Within ML-r2SCAN, Lu2Ge2O7 [C2/m] is found to have an ε_∞ of 3.36.

Mg4ZnSe5 [P2_1, No. 4] was studied in ML-r2SCAN, where its r2SCAN electronic dielectric constant equals 4.55.